Ti4AlN (space group Cmcm) by ML-r²SCAN => cohesion energy 5.39 eV atom⁻¹
TcCl (space group R-3m) by ML-r²SCAN+rVV10 => cohesion energy 4.68 eV atom⁻¹
MgSiNi8Ir3Au (space group P4/nmm, #129) by ML-r²SCAN => cohesion energy 5.05 eV atom⁻¹
Ni9B8 (nickel boride) (space group I-4m2, #119) by ML-r²SCAN => cohesion energy 5.61 eV atom⁻¹
RhIn36B11N48 (space group P1, #1) by ML-r²SCAN => cohesion energy 4.29 eV atom⁻¹
ZnVO3F (space group P-1, #2) by ML-r²SCAN => cohesion energy 5.00 eV atom⁻¹
Ge7Au11In2 (space group P-3m1, #164) by ML-r²SCAN => cohesion energy 3.47 eV atom⁻¹
VRu2Ni6 intermetallic (space group C2/m, #12) by ML-r²SCAN => cohesion energy 5.05 eV atom⁻¹
NiAu4Zn2 intermetallic (space group I4/mmm, #139) by ML-r²SCAN => cohesion energy 3.14 eV atom⁻¹
TiAu4Zn5 (space group P4/mmm) by ML-r²SCAN => cohesion energy 2.80 eV atom⁻¹
Ag2Pt7Mn2 intermetallic (space group Imm2, #44) by ML-r²SCAN => cohesion energy 5.00 eV atom⁻¹
CaPdGa2 intermetallic (space group Cmcm, #63) by ML-r²SCAN => cohesion energy 3.65 eV atom⁻¹